Neural-network predictions (not first-principles results)

Crystal & Space group & System & Functional & Remark & Result \\
\hline
Lu2OF4 & Pmc2_1 & - & ML-r2SCAN+rVV10 & - & static k value 10.5 \\
MgAl2O4 & Pnma & interstitial Mg (Mg_i) & an ML model of the study of a defect (r2SCAN, against HSE06's band edges) & further charges may be stable & defect formation energy for a midgap Fermi level, minimized over the allowed atomic chemical potentials 4.54 eV \\
R3m GeTe(11-20) on Fm-3m PbS(110) & - & - & ML-r2SCAN+rVV10 & this method failed a lab check & work of separation per unit area 0.64 J/m² \\
amorphous Si78Ta12Ni10 oxynitride with 39% N & - & - & ML-r2SCAN with HSE06's shift & a learned potential made the glass; this method failed a lab check & estimated Tauc gap 3.88 eV \\
YSe3 & Cmcm & interstitial Y diffusion, path: the easiest & ML-r2SCAN+rVV10 on a learned potential's paths & - & E_mig 0.78 eV \\
Ca3Zn5Cr2Ag10 & I4/m & (100)-oriented surface & ML-DFT-r2SCAN & - & surface energy 0.99 J/m² \\
MoN2 & P-6m2 & S atom occupying a N lattice site (SN) & an ML model of the study of a defect (r2SCAN, against HSE06's band edges) & further charges may be stable & defect formation energy for a midgap Fermi level, minimized over the allowed atomic chemical potentials 3.49 eV \\
amorphous As15Sb7Te78 & - & - & ML-DFT-HSE06 & a learned potential made the glass & estimated Eg excluding tail states 1.14 eV \\